According to ML-r2SCAN+rVV10 with HSE06 band edges, Te<sub>Zn</sub> in tetragonal ordered Hg<sub>0.25</sub>Zn<sub>0.75</sub>Te in #121 (in the growth that favours it most) (remark: further charges may be stable) has an energy of defect formation with the Fermi level at the gap centre of 1.68 eV.
At the ML-r2SCAN with HSE06 band edges level, v<sub>Te</sub> in tetragonal MgZnSiTe<sub>4</sub> in #82 (in the growth that favours it most) (remark: further charges may be stable) shows an energy of defect formation with the Fermi level at the gap centre of 2.24 eV.
At the ML-r2SCAN+rVV10 with HSE06 band edges level, F<sub>i</sub> in rhombohedral Al<sub>4</sub>Se<sub>2</sub>SO<sub>13</sub> in #146 (in the growth that favours it most) (remark: further charges may be stable) shows an energy of defect formation with the Fermi level at the gap centre of 1.81 eV.
At the ML-r2SCAN with HSE06 band edges level, Ti<sub>P</sub> in hexagonal BaAgP in #189 (in the growth that favours it most) (remark: further charges may be stable) shows an energy of defect formation with the Fermi level at the gap centre of 2.88 eV.
At the ML-r2SCAN with HSE06 band edges level, v<sub>Sr</sub> in triclinic Sr<sub>2</sub>SbO<sub>4</sub> in #1 (in the growth that favours it most) (remark: further charges may be stable) shows an energy of defect formation with the Fermi level at the gap centre of 0.24 eV.
According to ML-r2SCAN with HSE06 band edges, P on Ga's site in Ga7AlP8 in F-43m (in the growth that favours it most) (remark: further charges may be stable) has an energy of defect formation with the Fermi level at the gap centre of 1.80 eV.
At the ML-r2SCAN with HSE06 band edges level, Si<sub>Ta</sub> in alumotantite (aluminum tantalate) (in the growth that favours it most) (remark: further charges may be stable) shows an energy of defect formation with the Fermi level at the gap centre of 1.49 eV.
According to ML-r2SCAN with HSE06 band edges, interstitial O in Na2Dy16GaIO31 in P21 (in the growth that favours it most) (remark: further charges may be stable) has an energy of defect formation with the Fermi level at the gap centre of 0.36 eV.